Calculated results with some random noise added

monoclinic HfO2 in P21/c, Y occupying one Hf site and substitutional S on the O site side by side | approximate HSE06 (remark: a level of S_O–Y_Hf may be missing) | transition level above valence band (+1/-1) 2.26 eV